Surrogate-model predictions

Crystal, Symmetry, System, Method, Remark, Result
monoclinic HfO2, -, complex of Na on the Hf site and S in place of one O atom, surrogate HSE06, shallow levels aren't counted, transition level below conduction band (-1/-3) 2.73 eV
monoclinic ZrO2, -, K on Zr's site next to La on Zr's site, surrogate HSE06, -, "complex binding energy, K_Zr(+1) + La_Zr(0) → K_Zr–La_Zr(+1) 0.57 eV"
silicon, -, I on the Si sublattice next to N at a site normally held by Si, ML-predicted HSE06, -, neutral-state association energy 2.64 eV
SiC, F-43m, "interstitial Y diffusion, 3C, charge +3", ML-r2SCAN, -, migration energy 2.86 eV
aluminum nitride, -, vanadium at an interstitial site paired with a rhenium-for-aluminum substitution, ML-estimated HSE06, -, binding energy (positive if they attract) (Re_Al(0) + vanadium_i(+1) → Re_Al–vanadium_i(+1)) 1.32 eV
θ-Al2O3, -, silver in place of one aluminum atom next to a germanium atom occupying an aluminum site, estimated HSE06, shallow levels aren't counted, ε(-1/-3) referenced to the valence band edge 6.03 eV
alpha-quartz SiO2, -, P on Si's site next to Re on Si's site, ML-estimated HSE06, -, binding energy (attraction positive) for P_Si(+1) + Re_Si(0) → P_Si–Re_Si(+1) 0.53 eV
beta-Ga2O3, -, Al_Ga-Fe_Ga pair, estimated HSE06, -, Fermi-level-dependent binding energy at mid-gap 0 eV